Estimates from a network trained on simulations for possibly hypothetical materials:

| Formula | Symmetry | Case | Theory | Lattice thermal conductivity in 100 nm grains [W/(m K)] |
|---|---|---|---|---|
| S3Sn2Zn | Fdd2 | at 300 K | ML-DFT-r2SCAN | 0.76 |
| InLiO8W2 | P2/c | at 300 K | ML-DFT-r2SCAN | 2.54 |
| Li2TaSbO6 | R3 | at 300 K | ML-DFT-r2SCAN | 5.7 |
| SrGa2Se2S2 | Cccm | at 300 K | ML-r²SCAN+rVV10 | 2.03 |
| Bi2SSe2 | R3m | at 300 K | ML-r²SCAN+rVV10 | 1.38 |
| NdRbSe2 | R-3m | at 300 K | ML-r²SCAN+rVV10 | 2.54 |
| Ga2GeSi | I-42d | at 300 K | ML-DFT-r2SCAN | 9.1 |
| GdB3O6 | C2/c | at 300 K | ML-DFT-r2SCAN | 3.43 |
| Cl6TiV2 | P-31m | at 300 K | ML-r²SCAN+U+rVV10 | 3.86 |
| Ge4S9 | Pca2_1 | at 300 K | ML-r²SCAN+rVV10 | 1.11 |
| Ge7OS7Se8Si | C2/m | at 300 K | ML-r²SCAN+rVV10 | 1.22 |
| MgO3Si | P2_1/c | at 300 K | ML-r²SCAN+U | 6.0 |
| MnS2Se2V2 | C2/m | at 300 K | ML-DFT-r2SCAN | 2.86 |
| BaCa3Si2 | Pmc2_1 | at 300 K | ML-DFT-r2SCAN | 1.13 |
| CsGaS4Si | Pna2_1 | at 300 K | ML-DFT-r2SCAN | 0.75 |
| LaP5 | P2_1/m | at 300 K | ML-DFT-r2SCAN | 2.17 |
| GaO4SrY | P2_12_12_1 | at 300 K | ML-DFT-r2SCAN | 2.36 |
| AgF5NaOZr | Pna2_1 | at 300 K | ML-DFT-r2SCAN | 1.20 |
| Cs3NiO3 | P-1 | at 300 K | ML-r²SCAN+U | 0.66 |
| AsCaFMgO2 | I-4m2 | at 300 K | ML-DFT-r2SCAN | 3.24 |
| F6PbRa | R-3 | at 300 K | ML-r²SCAN+U | 1.11 |
| MoRbS2 | P2_1/m | at 300 K | ML-DFT-r2SCAN | 2.96 |
| Cu2La2STe3 | C2 | at 300 K | ML-r²SCAN+rVV10 | 1.09 |
| Mg9Zn2O10(OH)F | P2/m | at 300 K | ML-r²SCAN+U | 6.9 |
| GaSeTe | Pnma | at 300 K | ML-r²SCAN+rVV10 | 1.82 |
| MgS3Zn2 | Cmc2_1 | at 300 K | ML-DFT-r2SCAN | 5.9 |
| Br6FrTlZr | P2_1/c | at 300 K | ML-r²SCAN+rVV10 | 0.330 |
| Bi4Na2O7 | C2/c | at 300 K | ML-DFT-r2SCAN | 1.01 |
| MgTe2Zn | I-42d | at 300 K | ML-r²SCAN+rVV10 | 4.34 |
| B4PF9 | Pnma | at 300 K | ML-DFT-r2SCAN | 0.86 |
| SSe2Y2 | R3m | at 300 K | ML-r²SCAN+rVV10 | 2.78 |
| MgSrTe2 | R3m | at 300 K | ML-r²SCAN+rVV10 | 2.31 |